| Formula | Space group | Theory | Electronic contribution to the dielectric constant |
|---|---|---|---|
| CuMnCrO4 | P4122, #91 | ML-r²SCAN+U and HSE06 | 7.89 |